Formula	Symmetry	Case	Functional	Remark	Result
CdNa<sub>2</sub>S<sub>2</sub>	Immm, no. 71	-	ML-r²SCAN+rVV10	-	predicted band gap 2.10 eV
Y16Zn9In4Fe3	R-3m	-	ML-r2SCAN	-	shear modulus 36.1 GPa
BaAg2GaAl	Imm2	-	ML-r2SCAN	-	predicted band gap 0.00 eV
Ta<sub>2</sub>TiB<sub>2</sub>	P4/mbm, no. 127	(0 0 1)-oriented surface	ML-r2SCAN	-	work function 3.88 eV
Bi<sub>6</sub>Cu<sub>3</sub>NbSc<sub>4</sub>N<sub>2</sub>O<sub>14</sub>	Amm2, no. 38	-	ML-r²SCAN+rVV10	-	predicted band gap 0.00 eV
BaTe (100) (Fm-3m) with a MgAg (100) (Pm-3m) overlayer	-	-	ML-r²SCAN+rVV10 with HSE06 band edges	this method failed a lab check	electron barrier 0.39 eV
bismuth oxysulfide	R-3m, no. 166	pair of Bi_O and O_Bi antisite defects, charge: 0	ML-r²SCAN+rVV10	-	energy to exchange two nearby atoms 6.65 eV
BiGa<sub>4</sub>Ag	C2/m, no. 12	silver diffusing interstitially, path: the easiest	ML-r²SCAN+rVV10 on a learned potential's paths	-	migration barrier 0.16 eV